Properties predicted by machine learning for possibly hypothetical materials (not calculations)

Y(HF)(BF4)2F (P21/m) by ML-DFT-r2SCAN → electron effective mass m* 3.1 m₀
K3Mo2Cl9 (potassium nonachlorodimolybdate(III)) (P63/m) by ML-r2SCAN+U+rVV10 → electron effective mass m* 4.5 m₀
Al2Te6Zn3 (Pm) by ML-DFT-r2SCAN → electron effective mass m* 0.33 m₀
Co3Mn2O20Sc4V4 (P-1) by ML-r2SCAN+U → electron effective mass m* 8.9 m₀
CdSb2Te4 (R-3m) by ML-r2SCAN+rVV10 → electron effective mass m* 0.183 m₀
FH12NO2SSi16 (P-1) by ML-r2SCAN+rVV10 → electron effective mass m* 1.73 m₀
F6NO4Zr (Imm2), carriers: electrons by ML-HSE06 with spin-orbit coupling where it matters → electron effective mass m* 15.5 m₀
Ca23O32Sn4Zn (Cmmm) by ML-DFT-r2SCAN → electron effective mass m* 0.45 m₀
AlNiS4Sc (Pnma) by ML-r2SCAN+rVV10 → electron effective mass m* 1.92 m₀
LiNaTe2Zn (I-4m2) by ML-r2SCAN+rVV10 → electron effective mass m* 0.199 m₀
KLuMgO3 (Cmcm) by ML-r2SCAN+U → electron effective mass m* 0.42 m₀
C15H15NS4 (P-1) by ML-r2SCAN+rVV10 → electron effective mass m* 4.8 m₀